{"compound": "amorphous Pt–Nb–B (90 at.% Pt, 5 at.% Nb and 5 at.% B)", "method": "ML-DFT (r2SCAN)", "remark": "a learned potential made the glass", "mass density (ρ) [g/cc]": 14.23}
{"compound": "ScSb₃Te₆", "space_group": "Pm, monoclinic", "method": "ML-r²SCAN+rVV10", "ΔH_f [eV per atom]": -0.42}
{"compound": "(001) ordered Mg₀.₅Zn₀.₅Ga₂ surface", "space_group": "P1̄, triclinic", "method": "ML-DFT (r2SCAN)", "surface formation energy [J m⁻²]": 0.61}
{"compound": "largely disordered YTa on amorphous ZrO2", "method": "ML-DFT (r2SCAN)", "remark": "a learned potential made the glass", "unrelaxed W_ad [J m⁻²]": 4.76}